Surrogate-model predictions

α-quartz GeO2 (space group P3121), Cd on Ge's site next to Lu on Ge's site by estimated DFT-HSE06 -> E_bind ((Cd_{Ge}–Lu_{Ge})^0 from Cd_{Ge}^0 + Lu_{Ge}^0, positive means attraction) 1.49 eV
wurtzite GaN (space group P63mc), Be on Ga's site next to interstitial Cr by estimated DFT-HSE06 -> E_bind (neutral defects, positive means attraction) 3.8 eV
cubic boron nitride, lanthanum-for-boron substitution paired with an yttrium-for-boron substitution by surrogate DFT-HSE06 -> E_bind ((La_{B}–Y_{B})^-1 from La_{B}^0 + Y_{B}^0 + e⁻, positive means attraction) 0.36 eV
beta-Ga2O3 (space group C2/m), Be on Ga's site next to interstitial Co by ML-DFT-HSE06 (remark: shallow levels aren't counted) -> E_CBM - E(+1/0) 1.06 eV
monoclinic hafnium(IV) oxide, boron-for-hafnium substitution paired with a titanium-for-hafnium substitution by surrogate DFT-HSE06 -> E_bind ((B_{Hf}–Ti_{Hf})^+2 from B_{Hf}^+2 + Ti_{Hf}^0, positive means attraction) 0.44 eV
alpha-Al2O3 (space group R-3c), B on Al's site next to F on O's site by estimated DFT-HSE06 -> E_bind (neutral defects, positive means attraction) 1.93 eV
molybdenite (moly disulfide) (space group P63/mmc), copper-for-molybdenum substitution paired with a nitrogen interstitial by estimated DFT-HSE06 -> E_bind ((Cu_{Mo}–N_{i})^-1 from Cu_{Mo}^-1 + N_{i}^0, positive means attraction) 1.47 eV
HfSiO4 (space group I41/amd), Mg on Hf's site next to Ti on Hf's site by estimated DFT-HSE06 -> E_bind (EF = Ev + Eg/2, positive means attraction) 0.19 eV
β-Si3N4 (space group P63/m), Na on Si's site next to Zr on Si's site by ML-DFT-HSE06 -> E_bind (neutral defects, positive means attraction) 0.53 eV
3C-carborundum (space group F-43m), arsenic-for-silicon substitution paired with a nitrogen-for-carbon substitution by ML-predicted DFT-HSE06 -> E_bind (neutral defects, positive means attraction) 0.39 eV
CuAu-I ordered GaInAs2, silicon-for-gallium substitution paired with a strontium-for-indium substitution, ordered alloy structure by ML-estimated DFT-HSE06 -> E_bind ((Si_{Ga}–Sr_{In})^0 from Si_{Ga}^+1 + Sr_{In}^-1, positive means attraction) 0.33 eV
rutile tin(IV) oxide (space group P42/mnm), scandium-for-tin substitution paired with a tantalum-for-tin substitution by ML-predicted DFT-HSE06 -> E_bind (n-type limit, EF = Ec, positive means attraction) 0.74 eV
indium gallium zinc oxide (space group P2/m), antisite gallium on the zinc sublattice paired with a zirconium-for-indium substitution, ordered alloy structure by ML-DFT-HSE06 -> E_bind ((Ga_{Zn}–Zr_{In})^+2 from Ga_{Zn}^+1 + Zr_{In}^+1, positive means attraction) -0.25 eV
tungstenite (tungsten(IV) sulfide) (space group P63/mmc), nickel-for-tungsten substitution paired with a carbon interstitial by ML-estimated DFT-HSE06 -> E_bind (n-type limit, EF = Ec, positive means attraction) 1.76 eV
MgO (space group Fm-3m), Sb migration by the interstitial mechanism, rock-salt, charge +3 by ML-predicted DFT-r2SCAN -> migration barrier 2.17 eV
zircon-type ZrSiO4, aluminum hopping between interstitial positions, charge state +1 by ML-DFT-r2SCAN -> migration barrier 1.3 eV
indium monophosphide, germanium-for-indium substitution paired with a nitrogen-for-phosphorus substitution by surrogate DFT-HSE06 -> E_bind (neutral defects, positive means attraction) -0.09 eV
wurtzite ZnO (space group P63mc), Si on Zn's site next to interstitial Cl by surrogate DFT-HSE06 -> E_bind (EF = Ev + Eg/2, positive means attraction) -1.17 eV
monoclinic zirconium(IV) oxide, tungsten-for-zirconium substitution paired with a chlorine interstitial by ML-DFT-HSE06 -> E_bind ((W_{Zr}–Cl_{i})^-3 from W_{Zr}^-1 + Cl_{i}^-1 + e⁻, positive means attraction) 0.41 eV
gallium monoarsenide, copper-for-gallium substitution paired with a chlorine interstitial by estimated DFT-HSE06 -> E_bind ((Cu_{Ga}–Cl_{i})^0 from Cu_{Ga}^-1 + Cl_{i}^+1, positive means attraction) 0.87 eV
germanium, substitutional strontium atom paired with an oxygen interstitial by ML-DFT-HSE06 (remark: shallow levels aren't counted) -> E(0/-1) - E_VBM 0.66 eV
C (space group Fd-3m), interstitial Be next to interstitial Cu by ML-DFT-HSE06 (remark: shallow levels aren't counted) -> E(+2/+1) - E_VBM 1.3 eV
rock-salt zirconium(III) nitride, nitrogen-vacancy-assisted migration of nitrogen-site barium by ML-predicted DFT-r2SCAN -> migration barrier 3.98 eV
bixbyite diindium trioxide, calcium-for-indium substitution paired with a molybdenum-for-indium substitution by ML-predicted DFT-HSE06 -> E_bind (EF = Ev + Eg/2, positive means attraction) 1.37 eV
rutile titanium(IV) oxide, titanium-vacancy-assisted migration of titanium-site phosphorus, charge state -3 by ML-estimated DFT-r2SCAN -> migration barrier 2 eV
diamond cubic Si (space group Fd-3m), Sn on Si's site next to interstitial vanadium (V, which isn't a vacancy) by ML-DFT-HSE06 -> E_bind (EF = Ev + Eg/2, positive means attraction) 0.17 eV
gallium monophosphide, nitrogen hopping between interstitial positions, charge state -3 by surrogate DFT-r2SCAN -> migration barrier 1.54 eV
hafnium zirconate (space group Pc), fluorine-for-oxygen substitution paired with a fluorine interstitial, ordered alloy structure by ML-predicted DFT-HSE06 -> E_bind ((F_{O}–F_{i})^0 from F_{O}^+1 + F_{i}^-1, positive means attraction) 0.58 eV
rhombohedral LaAlO3 (space group R-3c), vacancy of La next to interstitial Na by ML-estimated DFT-HSE06 (remark: shallow levels aren't counted) -> E(+2/+1) - E_VBM 0.13 eV
zinc monoselenide, palladium hopping between interstitial positions, charge state 0 by ML-DFT-r2SCAN -> migration barrier 0.45 eV
hexagonal La2O3 (space group P-3m1), Ca on La's site next to Ga on La's site by ML-DFT-HSE06 (remark: shallow levels aren't counted) -> E(+1/0) - E_VBM 0.68 eV